| compound | space group | case | method | result |
|---|---|---|---|---|
| Nb₆O₁₉Rb₈ | #87 | - | ML-r2SCAN meta-GGA | bandgap pressure coefficient αP 44 meV/GPa |
| Sn7IrO16 | Immm | neutral O vacancy, O-rich | ML-r2SCAN meta-GGA | change in net magnetisation 0.01 μ_B |
| Ir₂NbPd₁₀Sc₂ | #113 | - | ML-r2SCAN meta-GGA | αs (opaque sample) 39.2 % |
| Cd₄Ga₃O₁₀Y | #8 | - | ML-r2SCAN meta-GGA | optical reflectivity at photon energies below Eg 0.122 |